Surrogate-model predictions

| formula | functional | work of separation (WoS) [J/m²] |
|---|---|---|
| YZn(111) [Pm-3m] grown on TiAl(101) [P4/mmm] | estimated r2SCAN+rVV10 | 2.81 |